# Properties predicted by machine learning for real and hypothetical materials

We ran ML-r2SCAN+rVV10 on ZnBe3Ta2 in P6_3/mmc and found that its sunlight absorbed by an opaque piece is 41.6 %.
We ran ML-r²SCAN on IrNb4 in C2/m and found that its reflectance (633 nm) is 67.6 %.